Estimates, from a fitted model

# ML-estimated energy gap [eV]; ML-estimated fusion temperature [kelvins]
NaBeP (Pnma, orthorhombic): 2.14 1415
SnTeSb: 0.33 899
RbGd₀.₉₇Sc₀.₀₃Se₂: 3.00 1676
Cd₀.₉₈Hg₀.₀₂S: 2.33 1649
Mg₀.₇₆Cu₀.₂₄O: 2.00 2180
NO₆RuS₂ (Immm, orthorhombic): 2.25 685
KNdS₀.₃₆Se₁.₆₄: 2.95 1654
TeMo₂O₆: 2.17 951
Ca3ZnN2O: 2.09 1632
Sn₀.₉₄Ge₀.₀₆S₂: 2.25 992
SmTeCl3O11: 5.21 580
Sr₃Al₄Sb₆: 0.89 1286
Fe₂V₀.₅P₃.₅Pb₃O₁₆: 2.43 1193
Ba₃Pr₂(TaS₄)₄: 1.55 1544
MoS₀.₄₁Se₁.₅₉: 1.66 1474
AgNdTe2: 1.17 1387